Estimated by a model fitted to DFT

V3Sn(100) (Pm-3n) on top of palladium(100) (Fm-3m) by surrogate r2SCAN+rVV10 -> work of separation 4.41 J/m²
tantalum hemicarbide (0001) (P-3m1) on top of YCu5(10-10) (P6/mmm) by surrogate r2SCAN+rVV10 -> work of separation 3.75 J/m²
F-43m BN(100) on Fm-3m TbN(100) by surrogate r2SCAN+rVV10 -> work of separation 4.76 J/m²
sodium oxide (110) (Fm-3m) on top of cadmium fluoride (110) (Fm-3m) by surrogate r2SCAN+rVV10 -> work of separation 1.92 J/m²
CdZnTe2(112) (P-4m2) [zincblende (110)] on top of magnesium iodide (0001) (P-3m1) by surrogate r2SCAN+rVV10 -> work of separation 0.15 J/m²
Cu3Au(110) (Pm-3m) on top of tantalum diboride (10-11) (P6/mmm) by surrogate r2SCAN+rVV10 -> work of separation 2.75 J/m²
YRh2(111) (Fd-3m) on top of CaAg(010) (Cmcm) by surrogate r2SCAN+rVV10 -> work of separation 2.25 J/m²
lanthanum monotelluride (100) (Fm-3m) on top of gallium(III) selenide (010) (Cc) by surrogate r2SCAN+rVV10 (remark: this method failed a lab check: work of separation) -> work of separation 1.37 J/m²
Co2MnSi(110) (Fm-3m) on top of antimony selenide (101) (Pnma) by surrogate r2SCAN+rVV10 (remark: this method failed a lab check: work of separation) -> work of separation 1.81 J/m²
lead(110) (Fm-3m) on top of cobalt chromite (100) (Fd-3m) by surrogate r2SCAN+rVV10 (remark: this method failed a lab check: work of separation) -> work of separation 1.36 J/m²
titanium digermanide (111) (Fddd) on top of La2BiO2(103) (I4/mmm) by surrogate r2SCAN+rVV10 -> work of separation 1.09 J/m²
ScPt(110) (Pm-3m) on top of Y4C5(010) (Pbam) by surrogate r2SCAN+rVV10 -> work of separation 2.52 J/m²
lanthanum(0001) (P63/mmc) on top of tantalum monoboride (001) (Cmcm) by surrogate r2SCAN+rVV10 -> work of separation 3.09 J/m²
platinum(001) on top of ZrO2-terminated barium zirconate (001) by surrogate r2SCAN+rVV10 (remark: this method failed a lab check: a work of adhesion's change between two substrates) -> work of separation 1.59 J/m²
iron(111) (Im-3m) on top of tetrapalladium sulfide (110) (P-421c) by surrogate r2SCAN+rVV10 -> work of separation 3.56 J/m²
Pm-3m YPd3(111) on Pm-3m YbHg(110) by surrogate r2SCAN+rVV10 -> work of separation 2.66 J/m²
iridium(001) on top of dititanium nitride (111) by surrogate r2SCAN+rVV10 (remark: this method has passed no lab check, and failed one on pairs that react) -> work of separation 4.72 J/m²
R-3c PrAlO3(11-20) on R-3c LaAlO3(10-14) by surrogate r2SCAN+rVV10 -> work of separation 3.69 J/m²
niobium(110) (Im-3m) on top of dititanium nitride (111) (P42/mnm) by surrogate r2SCAN+rVV10 -> work of separation 4.44 J/m²
Ccce AuSn4(110) on P4/mmm BaNb4O6(001) by surrogate r2SCAN+rVV10 -> work of separation 0.76 J/m²
platinum(110) (Fm-3m) on top of SmSI(0001) (R-3m) by surrogate r2SCAN+rVV10 (remark: this method failed a lab check: work of separation) -> work of separation 0.76 J/m²
TiTc(110) (Pm-3m) on top of Mo3Ga(110) (Pm-3n) by surrogate r2SCAN+rVV10 -> work of separation 4.89 J/m²
Pm-3m VRh3(100) on Fm-3m CaS(100) by surrogate r2SCAN+rVV10 (remark: this method failed a lab check: work of separation) -> work of separation 1.38 J/m²
HoTl(110) (Pm-3m) on top of Ba3P4(100) (Fdd2) by surrogate r2SCAN+rVV10 (remark: this method failed a lab check: work of separation) -> work of separation 1.33 J/m²